## interface of InAlAs (In fraction 0.8125) with In0.875Al0.125As0.9375Sb0.0625 on GaSb(001)
ML-HSE06 with spin–orbit coupling results
remark: this method failed a lab check
valence band offset Ev(In0.8125Al0.1875As) − Ev(In0.875Al0.125As0.9375Sb0.0625): -0.06 eV

## interface of AlGaP (Al fraction 0.75) with In0.3125Al0.5Ga0.1875As0.25P0.75 on GaAs(001)
ML-HSE06 with spin–orbit coupling results
remark: this method failed a lab check
valence band offset Ev(Al0.75Ga0.25P) − Ev(In0.3125Al0.5Ga0.1875As0.25P0.75): -0.14 eV

## Si0.125Ge0.875/In0.5625Al0.0625Ga0.375P on Si0.25Ge0.75(001)
ML-HSE06 with spin–orbit coupling results
remark: this method failed a lab check
valence band offset Ev(Si0.125Ge0.875) − Ev(In0.5625Al0.0625Ga0.375P): 0.88 eV

## interface of AlGaAs (Al fraction 0.6875) with AlAsP (P fraction 0.8125) on GaAs(001)
ML-HSE06 with spin–orbit coupling results
remark: this method failed a lab check
valence band offset Ev(Al0.6875Ga0.3125As) − Ev(AlAs0.1875P0.8125): 0.46 eV

## InAs/MgS0.25Se0.75 on InP(110)
ML-HSE06 with spin–orbit coupling results
remark: this method failed a lab check
valence band offset Ev(InAs) − Ev(MgS0.25Se0.75): 2.11 eV

## interface of InGaAs (In fraction 0.75) with GaAsSb (Sb fraction 0.5625) on GaAs(110)
ML-HSE06 with spin–orbit coupling results
remark: this method failed a lab check
valence band offset Ev(In0.75Ga0.25As) − Ev(GaAs0.4375Sb0.5625): -0.40 eV

## interface of InGaAs (In fraction 0.0625) with InGaP (In fraction 0.3125) on GaAs(001)
ML-HSE06 with spin–orbit coupling results
remark: this method failed a lab check
valence band offset Ev(In0.0625Ga0.9375As) − Ev(In0.3125Ga0.6875P): 0.43 eV

## interface of InGaP (In fraction 0.5) with Al0.3125Ga0.6875As0.3125P0.6875 on GaAs(001)
ML-HSE06 with spin–orbit coupling results
remark: this method failed a lab check
valence band offset Ev(In0.5Ga0.5P) − Ev(Al0.3125Ga0.6875As0.3125P0.6875): -0.10 eV

## interface of InAsP (P fraction 0.25) with AlPSb (Sb fraction 0.3125) on Si0.25Ge0.75(001)
ML-HSE06 with spin–orbit coupling results
remark: this method failed a lab check
valence band offset Ev(InAs0.75P0.25) − Ev(AlP0.6875Sb0.3125): 0.37 eV

## AlAs0.375P0.625/GaAs on In0.1875Al0.8125P(001)
ML-HSE06 with spin–orbit coupling results
remark: this method failed a lab check
valence band offset Ev(AlAs0.375P0.625) − Ev(GaAs): -0.98 eV

## interface of Si0.09375Ge0.875Sn0.03125 with InAlAs (In fraction 0.4375) on Ge(001)
ML-HSE06 with spin–orbit coupling results
remark: this method failed a lab check
valence band offset Ev(Si0.09375Ge0.875Sn0.03125) − Ev(In0.4375Al0.5625As): 0.73 eV

## interface of Si0.65625Ge0.21875Sn0.125 with Pd0.21875Ge0.75Sn0.03125 on AlAs0.75P0.25(110)
ML-HSE06 with spin–orbit coupling results
remark: this method failed a lab check
valence band offset Ev(Si0.65625Ge0.21875Sn0.125) − Ev(Pd0.21875Ge0.75Sn0.03125): -0.30 eV